tetragonal Co$_6$Cr$_6$NaO$_{25}$ (P4/n, #85); ML-r2SCAN+U; hole mass (in the ab plane): 10 m_e
P-6m2 InSe(0001) on R-3 ZnPtF6(01-12); ML-r2SCAN+rVV10 with HSE06 band edges; conduction offset (film less substrate): 0.5 eV
orthorhombic Ga$_2$Ta$_2$Sr$_3$O$_{11}$ (Pmn2$_1$, #31); ML-r2SCAN; mean longitudinal polar phonon: 68 meV
HfNiLiZn (I-4m2); ML-r2SCAN; interband ε2 (2 eV): 15
KH2PtSe2 (P21/c); ML-r2SCAN; formation energy with spin-orbit coupling: -0.5 eV/atom
SrRhCu (P-6m2); ML-r2SCAN; mean sound speed: 2.5 km/s
ZnP$_2$(001) with a Ta(110) overlayer; ML-r2SCAN+rVV10 with HSE06 band edges (remark: this method failed a lab check); hole barrier: 1.3 eV
tetragonal Tl$_2$Co$_2$YB (P4/mmm, #123); ML-r2SCAN; reflectance (450 nm): 47 %